ML estimates for possibly hypothetical materials (not first-principles results)

ML-r²SCAN gives CaMg₂Rh₆O₁₂ (Cmmm) a predicted derivative of the smallest direct gap with respect to ln V of -1.51 eV.

ML-r²SCAN gives potassium neodymium tetraphosphate (P2₁) (remark: 4f levels left out) a predicted derivative of the smallest direct gap with respect to ln V of -3.75 eV.

ML-r2SCAN+rVV10 gives Tl3TaS4 (I-43m) a predicted derivative of the smallest direct gap with respect to ln V of 2.85 eV.

ML-r2SCAN+rVV10 predicts that H22C17N4O5 (Pna21) has a predicted derivative of the smallest direct gap with respect to ln V of 0.95 eV.

ML-r2SCAN+rVV10 predicts that AgGaTeS (I212121) has a predicted derivative of the smallest direct gap with respect to ln V of -2.51 eV.

ML-r2SCAN+U predicts that SrAl₂VO₆ (P1) has a predicted derivative of the smallest direct gap with respect to ln V of 0.97 eV.

ML-r²SCAN gives CaZrTeO₆ (P312) a predicted derivative of the smallest direct gap with respect to ln V of -2.25 eV.

ML-r²SCAN predicts that Rb₆Tl₂ZnNi₃Cl₄F₁₂ (I4̄m2) has a predicted derivative of the smallest direct gap with respect to ln V of 1.81 eV.

ML-r2SCAN+rVV10 gives YBi3Te6 (P21/m) a predicted derivative of the smallest direct gap with respect to ln V of -0.55 eV.

ML-r²SCAN predicts that Cs2ZnO2 (P21/c) has a predicted derivative of the smallest direct gap with respect to ln V of -4.11 eV.

ML-r2SCAN+rVV10 predicts that C₆H₅AuN₄O₂S (P2₁/c) has a predicted derivative of the smallest direct gap with respect to ln V of 1.49 eV.